Zr3N4 in I-43d was studied in ML-r²SCAN, where its zero-point vibrational energy equals 69.5 meV/atom.
monoclinic Rb2RuF8 in #12 was studied in ML-r²SCAN, where its zero-point vibrational energy equals 47.0 meV/atom.
orthorhombic Ca3Mg2O5 in #71 was studied in ML-r²SCAN+U, where its zero-point vibrational energy equals 60.3 meV/atom.
Zr3Mn5Nb6Sn2O29 in P-1 was studied in ML-r²SCAN+U, where its zero-point vibrational energy equals 65.4 meV/atom.
orthorhombic BaGd2O4 in #62 was studied in ML-r²SCAN, where its zero-point vibrational energy equals 46.7 meV/atom.
monoclinic Y2ScIn3Se3S6 in #15 was studied in ML-r²SCAN+rVV10, where its zero-point vibrational energy equals 32.9 meV/atom.
Within ML-r²SCAN, cubic Th3P4 in #220 is found to have a zero-point vibrational energy of 33.4 meV/atom.
Ba9Ga4Si3Se21 in Pnma was studied in ML-r²SCAN+rVV10, where its zero-point vibrational energy equals 26.7 meV/atom.